Properties predicted by machine learning for known or invented materials (not calculations).

Within ML-r²SCAN, Ni5Ir (Cmmm) is found to have a stiffness coefficient c33 of 329 GPa.

Within ML-r2SCAN+rVV10, monoclinic nickel iron chloride NiFeCl4 (P2/m, monoclinic) is found to have a stiffness coefficient c33 of 26 GPa.

Within ML-r²SCAN, rhombohedral silver platinum silicide Ag2Pt3Si2 (R-3m, rhombohedral) is found to have a stiffness coefficient c33 of 200 GPa.

Nd(HCO2)3 (R3m) was studied in ML-r²SCAN, where its stiffness coefficient c33 equals 137 GPa.

tetragonal Fe2Al15Er3RaH3 (P4/nmm, tetragonal) was studied in ML-r²SCAN, where its stiffness coefficient c33 equals 123 GPa.

tetragonal La-Sn-Pd-Ru compound La2Sn3Pd11Ru3 (I4/mmm, tetragonal) was studied in ML-r²SCAN, where its stiffness coefficient c33 equals 217 GPa.

Within ML-r²SCAN, tetragonal calcium platinum oxide CaPt2O4 (I41/a, tetragonal) is found to have a stiffness coefficient c33 of 273 GPa.

Zr2TaBeB5 (P3m1) was studied in ML-r²SCAN, where its stiffness coefficient c33 equals 481 GPa.

Within ML-r²SCAN, tetragonal RuLaSbF (P4/nmm, tetragonal) is found to have a stiffness coefficient c33 of 127 GPa.

Within ML-r²SCAN, hexagonal Sr3Te5Ir3Pd3 (P-62m, hexagonal) is found to have a stiffness coefficient c33 of 136 GPa.

Within ML-r²SCAN, tetragonal tantalum tungsten antimonide Ta14W2Sb (I4/mmm, tetragonal) is found to have a stiffness coefficient c33 of 280 GPa.

Within ML-r²SCAN, Y4Ni2VGe4 (C2/m) is found to have a stiffness coefficient c33 of 181 GPa.

Within ML-r²SCAN, tetragonal Ag-Pd-Zn compound AgPd5Zn4 (P4/mmm, tetragonal) is found to have a stiffness coefficient c33 of 181 GPa.

Within ML-r²SCAN, Ca2ScTi2Au5 (C2/m) is found to have a stiffness coefficient c33 of 126 GPa.

Within ML-r²SCAN, tetragonal yttrium manganese indium silicide Y2Mn3InSi4 (P-4m2, tetragonal) is found to have a stiffness coefficient c33 of 167 GPa.

triclinic YP2F5 (P-1, triclinic) was studied in ML-r2SCAN+U+rVV10, where its stiffness coefficient c33 equals 47 GPa.

monoclinic TaLa12As6P4Se3 (Cc, monoclinic) was studied in ML-r2SCAN+rVV10, where its stiffness coefficient c33 equals 122 GPa.

orthorhombic Al2SrTe2O2 (Cccm, orthorhombic) was studied in ML-r2SCAN+rVV10, where its stiffness coefficient c33 equals 59 GPa.

Within ML-r²SCAN, orthorhombic actinium scandium sulfide AcScS3 (Pnma, orthorhombic) is found to have a stiffness coefficient c33 of 129 GPa.

Within ML-r2SCAN+U, hexagonal SbTiCN3F2 (P63/m, hexagonal) is found to have a stiffness coefficient c33 of 76 GPa.

Within ML-r²SCAN, Sc2Cu3Ge2 (C2/m) is found to have a stiffness coefficient c33 of 189 GPa.

Within ML-r²SCAN, monoclinic tantalum nickel sulfide Ta2Ni3S8 (C2, monoclinic) is found to have a stiffness coefficient c33 of 123 GPa.

rhombohedral Ca3Si9B36C (R3m, rhombohedral) was studied in ML-r²SCAN, where its stiffness coefficient c33 equals 389 GPa.

orthorhombic S3V4Ge4 (Immm, orthorhombic) was studied in ML-r²SCAN, where its stiffness coefficient c33 equals 206 GPa.

Within ML-r²SCAN, orthorhombic Ga-Pt-Y compound Ga8PtY2 (Pmmn, orthorhombic) is found to have a stiffness coefficient c33 of 148 GPa.

NdPdSn3 (I4mm) was studied in ML-r²SCAN, where its stiffness coefficient c33 equals 109 GPa.

orthorhombic Yb-Mg-Ti-Ag compound YbMg3TiAg4 (Cmc21, orthorhombic) was studied in ML-r²SCAN, where its stiffness coefficient c33 equals 97 GPa.

Within ML-r²SCAN, monoclinic Ru2Ir6Ga8YCa3 (Cm, monoclinic) is found to have a stiffness coefficient c33 of 174 GPa.

Bi6SbTe5 (C2/m) was studied in ML-r2SCAN+rVV10, where its stiffness coefficient c33 equals 50 GPa.

Within ML-r2SCAN+U, NaFe(AsO4)(OH) (P-1) is found to have a stiffness coefficient c33 of 147 GPa.

monoclinic KAg3MgC6O12 (C2/c, monoclinic) was studied in ML-r2SCAN+U, where its stiffness coefficient c33 equals 73 GPa.

trigonal bismuth rhodium nickel oxide BiRhNiO6 (P-31c, trigonal) was studied in ML-r²SCAN, where its stiffness coefficient c33 equals 182 GPa.